Take the ML-estimated linear thermal expansivity of Al6P to be 13.7 10⁻⁶/K.